Estimated by a model fitted to DFT

ML-r2SCAN+rVV10 predicts that NiB(010) (Cmcm) with a NiSb(10-10) (P63/mmc) overlayer has a work of separation per unit area of 1.44 J m-2.
ML-r2SCAN+rVV10 gives Ce(001) on ZnAl2O4(001) (spinel structure) (remark: this method failed a lab check: a work of adhesion's change between two substrates) an interface separation energy of 1.79 J m-2.
ML-r2SCAN+rVV10 gives Nb3S4(10-10) (P63/m) with a TbZn(110) (Pm-3m) overlayer a work of separation per unit area of 2.35 J m-2.
ML-r2SCAN+rVV10 gives B13C2(0001) (R-3m) with a Zr(0001) (P63/mmc) overlayer a work of separation per unit area of 5.02 J m-2.